Within ML-r2SCAN+rVV10 with HSE06 band edges, O(Bi) in Al2BiSb (I-42d, tetragonal) (at the defect's most favorable μ limit) (remark: further charges may be stable) is found to have a defect formation energy at mid-gap of 3.17 eV.

Within an ML model of a learned potential, glassy As26Sb15Se41Si18 is found to have a mass per unit volume of 4.09 g cm⁻³.